Machine-learning estimates, not calculations

Q: What does ML-r2SCAN+rVV10 give for P63/mmc CaIn2P2(0001) on F-43m AlAs(111)A?
A: The work of separation is 1.2 J m⁻².

Task: estimate the ML-r2SCAN+rVV10 result for a Ni3P(110)/Os(10-11) junction.
Answer: work of separation 4.1 J m⁻²

Task: estimate the ML-r2SCAN+rVV10 result for P63/mcm Ti5Si3(0001) on C2/m NbTe2(20-1).
Answer: work of separation 2 J m⁻²

Task: estimate the ML-r2SCAN+rVV10 result for Ga(010) on Ti2N(110) (anti-rutile structure) (remark: this method has passed no lab check, and failed one on pairs that react).
Answer: work of separation 3.3 J m⁻²

Q: What does ML-r2SCAN+rVV10 give for a V6Si5(011)/Ba4As2O(110) junction (remark: this method failed a lab check: work of separation)?
A: The work of separation is 1.4 J m⁻².

Task: estimate the ML-r2SCAN+rVV10 result for a Ti4O5(001)/AgCd2GaS4(100) junction (remark: this method failed a lab check: work of separation).
Answer: work of separation 1.3 J m⁻²

Q: What does ML-r2SCAN+rVV10 give for a W2B(101)/TaRu(110) junction?
A: The work of separation is 5.7 J m⁻².

Q: What does ML-r2SCAN+rVV10 give for a Ta2Si(112)/InP(111)B junction (remark: this method failed a lab check: work of separation)?
A: The work of separation is 3.3 J m⁻².

Task: estimate the ML-r2SCAN+rVV10 result for a NiSb2(010)/PtTe(0001) junction.
Answer: work of separation 0.6 J m⁻²

Task: estimate the ML-r2SCAN+rVV10 result for Ag(001) on MoC(10−11) (tungsten carbide structure) (remark: this method has passed no lab check, and failed one on pairs that react).
Answer: work of separation 2.3 J m⁻²

Q: What does ML-r2SCAN+rVV10 give for a Ti2GaC(0001)/Cu2ZnSiTe4(103) junction (remark: this method failed a lab check: work of separation)?
A: The work of separation is 2.9 J m⁻².

Task: estimate the ML-r2SCAN+rVV10 result for a NaI(110)/ZnF2(100) junction.
Answer: work of separation 0.6 J m⁻²